Surrogate-model predictions

half-Heusler YNiSb(110) on top of rhombohedral RbLaS2(10-14) by ML-r2SCAN+rVV10 → work of separation 0.86 J/m²
P63/mmc Nb2GaC(0001) on Fm-3m LaSe(100) by ML-r2SCAN+rVV10 → work of separation 1.99 J/m²
Hf(0001)/MoN-terminated MoN(11−20) by ML-r2SCAN+rVV10 (remark: this method has passed no lab check, and failed one on pairs that react) → work of separation 4.67 J/m²
Fm-3m VH2(111) on Fm-3m Co2MnSi(211) by ML-r2SCAN+rVV10 → work of separation 2.85 J/m²
hexagonal TaS2(0001) on top of cubic SnTe(111) by ML-r2SCAN+rVV10 (remark: this method failed a lab check: work of separation) → work of separation 0.58 J/m²
face-centered cubic Ni(110) on top of antifluorite Na2Te(111) by ML-r2SCAN+rVV10 (remark: this method failed a lab check: work of separation) → work of separation 1 J/m²
P4132 Mo3Al2C(110) on Pmc21 ScAlN2(110) [wurtzite (10-10)] by ML-r2SCAN+rVV10 (remark: this method failed a lab check: work of separation) → work of separation 2.84 J/m²
cubic Ta3Al2C(110) on top of cubic Co2MnSi(110) by ML-r2SCAN+rVV10 → work of separation 3.88 J/m²
cubic CuI(110) on top of cubic NaBr(100) by ML-r2SCAN+rVV10 → work of separation 0.21 J/m²
F-43m CdSe(110) on I-42d CuGaSe2(101) by ML-r2SCAN+rVV10 → work of separation 0.6 J/m²
rhombohedral SrSn2As2(0001) on top of cubic GeTe(111) by ML-r2SCAN+rVV10 (remark: this method failed a lab check: work of separation) → work of separation 0.63 J/m²
R-3m Pt3Te4(0001) on P-62m Pd2Si(10-10) by ML-r2SCAN+rVV10 → work of separation 1.36 J/m²